# Surrogate-model predictions

Crystal  Method  Remark  Gate electrode EWF [eV]
Lu3Au/a-Al2O3  ML-DFT (r2SCAN)  a learned potential made the glass; this method failed a lab check  3.40
crystalline MoAlC2/a-Al2O3, with 2 O/nm² at the interface  ML-DFT (r2SCAN)  a learned potential made the glass; this method failed a lab check  3.84
MgHf/a-HfO2, with 4.5 O/nm² at the interface  ML-DFT (r2SCAN)  a learned potential made the glass; this method failed a lab check  3.39
crystalline AlAu/a-HfO2  ML-DFT (r2SCAN)  a learned potential made the glass; this method failed a lab check  3.72
Co3W/a-HfO2, with 4.5 O/nm² at the interface  ML-DFT (r2SCAN)  a learned potential made the glass; this method failed a lab check  4.69
Y3Pb/a-ZrO2  ML-DFT (r2SCAN)  a learned potential made the glass; this method failed a lab check  3.55
FeHf/a-Al2O3  ML-DFT (r2SCAN)  a learned potential made the glass; this method failed a lab check  3.66
AgSi on amorphous HfSiO4  ML-DFT (r2SCAN)  a learned potential made the glass; this method failed a lab check  4.22
Be3Tl/a-HfO2  ML-DFT (r2SCAN)  a learned potential made the glass; this method failed a lab check  3.47
Sb3Tl/a-HfO2  ML-DFT (r2SCAN)  a learned potential made the glass; this method failed a lab check  4.28
crystalline Nb3YN4 on amorphous Al2O3  ML-DFT (r2SCAN)  a learned potential made the glass; this method failed a lab check  3.67
crystalline AlW/a-HfSiO4  ML-DFT (r2SCAN)  a learned potential made the glass; this method failed a lab check  4.07
Os3Si on amorphous ZrO2  ML-DFT (r2SCAN)  a learned potential made the glass; this method failed a lab check  4.39
CoPt on amorphous ZrO2  ML-DFT (r2SCAN)  a learned potential made the glass; this method failed a lab check  4.82
largely disordered Zn3Zr on amorphous Al2O3  ML-DFT (r2SCAN)  a learned potential made the glass; this method failed a lab check  3.77
crystalline MoAlC2 on amorphous Al2O3  ML-DFT (r2SCAN)  a learned potential made the glass; this method failed a lab check  3.76